At the ML-HSE06 level, CrPaTe4 in C2/m shows an estimated VBM–CBM gap of 0.04 eV.
At the ML-HSE06 level, Sc4MgPbK6S12 in P-1 shows an estimated VBM–CBM gap of 1.43 eV.
At the ML-HSE06 level, FrCsK2I4 in I-43m shows an estimated VBM–CBM gap of 4.75 eV.
At the ML-HSE06 level, AuFe3TlK3S4 in Cmce shows an estimated VBM–CBM gap of 1.31 eV.
According to ML-HSE06, WMnBi2O8 in Cmmm has an estimated VBM–CBM gap of 0.07 eV.
At the ML-HSE06 level, HfMn2O4 in I-4 shows an estimated VBM–CBM gap of 3.16 eV.
According to ML-HSE06, CdRaK2F6 in P21/c has an estimated VBM–CBM gap of 6.51 eV.
According to ML-HSE06, Mn2AgSe4 in C2/m has an estimated VBM–CBM gap of 0.00 eV.
At the ML-HSE06 level, Mg2TeSe2 in Pmn21 shows an estimated VBM–CBM gap of 2.12 eV.
According to ML-HSE06, Mg4MnTe4O in Cm has an estimated VBM–CBM gap of 2.63 eV.
At the ML-HSEsol level, Mg2BaSb2 in P-3m1 shows an estimated VBM–CBM gap of 1.29 eV.
At the ML-HSE06 level, Cu3Ga4Cs2Sb3Se8 in P-4 shows an estimated VBM–CBM gap of 1.68 eV.
According to ML-DD-r²SCANH with spin-orbit coupling, Bi2DyO4Br in P4/mmm (remark: 4f levels left out) has an estimated VBM–CBM gap of 2.70 eV.
According to ML-GW (G₀W₀@HSE06), MgCa2N2 in P21/c has an estimated VBM–CBM gap of 3.02 eV.
At the ML-HSE06 level, ordered Cd0.2Mg0.8Te in Cmc21 shows an estimated VBM–CBM gap of 2.96 eV.
According to ML-HSE06, Ta3Ba4F23 in Cc has an estimated VBM–CBM gap of 7.30 eV.
At the ML-HSE06 level, Cd2NiO4H2 in R-3m shows an estimated VBM–CBM gap of 2.23 eV.
According to ML-HSE06, Zr2Si2SeS in P21/m has an estimated VBM–CBM gap of 0.00 eV.
According to ML-HSE06, BaHgF4 in P61 has an estimated VBM–CBM gap of 4.54 eV.
According to ML-HSE06, MnSnTeO6 in P312 has an estimated VBM–CBM gap of 2.20 eV.
At the ML-DD-RSH-CAM with spin-orbit coupling level, PbSeO4 in C2/c shows an estimated VBM–CBM gap of 5.34 eV.
At the ML-DD-RSH-CAM with spin-orbit coupling level, W2Tl6Ti3Gd12O33 in R3c shows an estimated VBM–CBM gap of 3.85 eV.
According to ML-HSE06, CaBaNa2I6 in R3 has an estimated VBM–CBM gap of 4.98 eV.
According to ML-HSE06, Al8O in C2/m has an estimated VBM–CBM gap of 0.00 eV.